RuAl(110) on Sb2O3(100) (valentinite structure) was studied in ML-r²SCAN+rVV10 with HSE06 band edges, where its electron barrier equals 1.22 eV.